These calculated values have been blurred a little, so none is exact.

Checked the approximate r2SCAN+rVV10 W_sep for a tantalum(110)/Al-ended Ti2AlN(0001) (211 MAX structure) stack and got about 3.70 J m⁻².
Note on Si0.625Ge0.3125Sn0.0625/Si0.96875Sn0.03125 on Si0.75Ge0.25(001): conduction-band offset (second layer minus the first layer) with approximate HSE06 with spin–orbit coupling is -0.4 eV.
With approximate r²SCAN, the segregation energy from bulk Si0.5Ge0.5 for As substituting for Ge or Si at the interface between Si0.5Ge0.5 and the Ge(001) substrate (0.78×10¹⁴ cm⁻²) (remark: the alloy is an ordered stand-in) is about 0.1 eV.
System: cubic scandium nitride (100) with a tetragonal AlGaAs2(112) [zincblende (110)] overlayer; functional: approximate r2SCAN+rVV10; W_sep: about 1.0 J m⁻².
If approximate r2SCAN+rVV10 with HSE06 band edges is used for cubic potassium nickel trifluoride (100) grown on rhombohedral lithium cobalt oxide (10-14), the resulting valence-band offset (film minus the substrate) is -1.1 eV.
For the W_sep for tetragonal InGaAs2(100) [zincblende (110)] with an orthorhombic germanium monosulfide (001) overlayer, the approximate r2SCAN+rVV10 value is about 0.4 J m⁻².
